Machine-learning estimates, not calculations

formula, functional, remark, result
Pm-3m Ti3AlC(110) on Fm-3m TbAs(100), ML-r2SCAN+rVV10, -, work of separation (WoS) 2.62 J m-2
tetragonal ZrAl3(001)/orthorhombic NiGe(011) junction, ML-r2SCAN+rVV10, -, work of separation (WoS) 2.5 J m-2
rhombohedral Y2C(10-14)/4H SiC(11-20) junction, ML-r2SCAN+rVV10, this method failed a lab check: work of separation, work of separation (WoS) 3.24 J m-2
tetragonal Ti2N(111)/L-Mg2NF(101) junction, ML-r2SCAN+rVV10, this method failed a lab check: work of separation, work of separation (WoS) 1.4 J m-2
P63/mmc Ta2AlC(0001) on P63mc CuI(10-10), ML-r2SCAN+rVV10, this method failed a lab check: work of separation, work of separation (WoS) 1.68 J m-2
C2/m CoGe(001) on P63mc GaN(11-20), ML-r2SCAN+rVV10, this method failed a lab check: work of separation, work of separation (WoS) 2.29 J m-2
cuprite Cu2O(111)/orthorhombic LaYO3(110) junction, ML-r2SCAN+rVV10, -, work of separation (WoS) 1.37 J m-2
tetragonal ZrAl3(001)/cubic CaTe(100) junction, ML-r2SCAN+rVV10, this method failed a lab check: work of separation, work of separation (WoS) 0.52 J m-2
PbFCl-type NdSF(001)/hexagonal InN(10-10) junction, ML-r2SCAN+rVV10, -, work of separation (WoS) 0.99 J m-2
Fddd TiSi2(111) on P63/m Ti3Se4(10-10), ML-r2SCAN+rVV10, -, work of separation (WoS) 1.47 J m-2
rhombohedral ZnPtF6(01-12)/rhombohedral AgScO2(0001) junction, ML-r2SCAN+rVV10, -, work of separation (WoS) 0.7 J m-2
rhombohedral Ni3Se2(01-12)/orthorhombic Mo2C(010) junction, ML-r2SCAN+rVV10, -, work of separation (WoS) 2.85 J m-2
cubic ScAl3(110)/cubic Y2Ti2O7(110) junction, ML-r2SCAN+rVV10, this method failed a lab check: work of separation, work of separation (WoS) 1.44 J m-2
orthorhombic K2PtS2(001)/c-BN(100) junction, ML-r2SCAN+rVV10, -, work of separation (WoS) 0.89 J m-2
cubic Ge(111)/paraelectric BaAl2O4(0001) junction, ML-r2SCAN+rVV10, -, work of separation (WoS) 1.02 J m-2
pyrite-type CuS2(100)/cubic BaNbO3(100) junction, ML-r2SCAN+rVV10, -, work of separation (WoS) 1.83 J m-2
fcc Co(100)/c-BN(110) junction, ML-r2SCAN+rVV10, this method failed a lab check: work of separation, work of separation (WoS) 2.61 J m-2
R-3m RbTmO2(0001) on Fd-3m Si(111), ML-r2SCAN+rVV10, -, work of separation (WoS) 0.5 J m-2
hexagonal NbSi2(10-10)/hexagonal ScB2(10-11) junction, ML-r2SCAN+rVV10, -, work of separation (WoS) 2.81 J m-2
Co(0001) on NbC(001) (rock salt structure), ML-r2SCAN+rVV10, "this method has passed no lab check, and failed one on pairs that react", interfacial cleavage energy 3.11 J m-2
NiAl(110) on MoSi-ended Mo3Si(001) (A15 structure), ML-r2SCAN+rVV10, "this method has passed no lab check, and failed one on pairs that react", interfacial cleavage energy 3.52 J m-2
Ni(111) on B-ended AlB2(0001) (aluminium diboride structure), ML-r2SCAN+rVV10, "this method has passed no lab check, and failed one on pairs that react", interfacial cleavage energy 4.28 J m-2
Fm-3m Au(111) on I4/mmm Gd2BiO2(101), ML-r2SCAN+rVV10, -, work of separation (WoS) 1.26 J m-2
L10 NbIr(100)/hexagonal MoS2(0001) junction, ML-r2SCAN+rVV10, this method failed a lab check: work of separation, work of separation (WoS) 1.89 J m-2
I4/mmm VNi3(001) on I41/a SrWO4(001), ML-r2SCAN+rVV10, this method failed a lab check: work of separation, work of separation (WoS) 1.39 J m-2
Pnma PdGe(111) on P4/mbm Ta3B2(111), ML-r2SCAN+rVV10, -, work of separation (WoS) 3.73 J m-2
B2 HoRh(111)/cubic LaPt2(111) junction, ML-r2SCAN+rVV10, -, work of separation (WoS) 3.14 J m-2
P6/mmm LaCu2(10-11) on Pm-3m BaSnO3(100), ML-r2SCAN+rVV10, this method failed a lab check: work of separation, work of separation (WoS) 2.87 J m-2
cubic AuZn(100)/tetragonal Ta3B2(100) junction, ML-r2SCAN+rVV10, -, work of separation (WoS) 3.8 J m-2
tetragonal PrSF(001)/cubic GaSb(100) junction, ML-r2SCAN+rVV10, -, work of separation (WoS) 0.39 J m-2
tetragonal BiOF(001)/kesterite Cu2ZnSnS4(001) junction, ML-r2SCAN+rVV10, -, work of separation (WoS) 0.67 J m-2
Fd-3m YNi2(110) on F-43m TiNiSn(110), ML-r2SCAN+rVV10, this method failed a lab check: work of separation, work of separation (WoS) 3.44 J m-2